Estimates, from a fitted model

For each compound: ML-estimated Debye temperature [kelvins]; ML-estimated melting temperature T_m [kelvin]; ML-estimated highest phonon frequency [cm⁻¹]; ML-estimated linear thermal expansion coefficient [10⁻⁶/K]; ML-estimated enthalpy of formation ΔH_f [eV/atom]
TbGe12Pd4, 235 1000 247 12.8 -0.34
ordered YSn1.5Ge0.5 [R-3m], 264 1400 202 14.3 -0.69
SmPdTe, 197 1700 172 15.0 -1.3
ZnC2P2, 277 760 1658 9.8 0.36
Cs3Na2Mn3Zn8Sb9, 178 1000 228 23.4 -0.34
Yb5In4Bi5, 148 1100 152 15.7 -0.68
Rb3Ni2AsO6, 276 1400 848 21.3 -1.6
YbPdB2, 335 1800 737 10.0 -0.57
Pb2Mn, 150 750 134 24.0 0.06
B0.7In0.3P, 550 1500 749 4.9 -0.26
Mn0.7Fe0.3CuGe [P6_3/mmc], 329 1100 289 16.5 -0.10
Zn2Mn5F14, 391 1200 515 11.4 -2.9
HfMoTa, 265 2500 257 6.3 -0.15
BaGa [P2_1/c], 184 990 148 19.9 -0.45
Rb(NiS)2, 230 1200 367 28.4 -0.74
TaMn3Ge, 369 1700 325 12.4 -0.25
Ni0.08Pt0.92 [Fm-3m], 249 1800 199 9.6 0.02
Y3Si0.7C1.3, 383 1900 474 8.7 -0.63
KBaCl3, 196 1000 212 32.5 -2.7
BaMn2, 184 1100 233 17.3 0.10
NdSbPd, 235 1700 170 13.5 -1.2
Fe0.9Ni0.1 [Fm-3m], 421 1600 315 11.5 -0.01
Co0.72Ru0.28Si, 565 1600 445 10.2 -0.51
Ir3N, 364 2000 506 5.5 0.24
Yb6ZrNbSn3, 186 1500 199 14.7 -0.58
Li0.88Nb3O0.4N3.6, 483 2200 722 9.1 -1.3
CaPt5Sb3, 187 1400 218 11.0 -0.62
PIrPd [P4/nmm], 297 1600 432 10.0 -0.55
LuTi6Sn6, 354 1700 295 11.4 -0.50
DyTlPd4, 224 1500 233 13.1 -0.67
ZrMoP, 453 2500 398 7.7 -1.1
NdSr0.24Ba0.76NiO4 [I4/mmm], 372 1800 629 12.6 -2.7